# ML estimates (not simulated directly)

When TlFeV2O8 (space group #12) is calculated with ML-HSE06, the estimated energy band gap is 3.27 eV.
We ran ML-r2SCAN+rVV10 on SrGeSe2 (space group C2/c) (remark: without LO-TO splitting) and found that its highest optical phonon frequency at Γ is 195 1/cm.
When Pt3Sn2U2Li4 (space group #65) is calculated with ML-r²SCAN (remark: without LO-TO splitting), the highest optical phonon frequency at Γ is 398 1/cm.
When In on Li's site in Li2In2TeS3 (space group C2) is calculated with ML-r2SCAN+rVV10 with HSE06 band edges (remark: further charges may be stable), the (+1/0) CTL above the VBM is 2.05 eV.
We ran ML-r2SCAN, quasi-harmonic to first order on ScCrGe2Mo (space group #2) and found that its r2SCAN-calculated average linear thermal expansivity at room temperature is 10.4 ppm/°C.
We ran ML-r²SCAN on ZrPtNi (space group I4mm) and found that its estimated energy band gap is 0.00 eV.
We ran ML-r²SCAN on Si(111) covered by Ta3B4, with interfacial Ti and found that its interface energy is 1.11 J/m^2.
We ran ML-r²SCAN on Al2Ni2Si (space group #59) and found that its bulk elastic modulus is 159 GPa.